# Learned estimates of DFT results for known or invented materials (not calculations)

crystal & space group & theory & work function φ [eV] \\
\hline
LuAg2Be(001) surface & Cmcm & ML-r²SCAN & 3.98 \\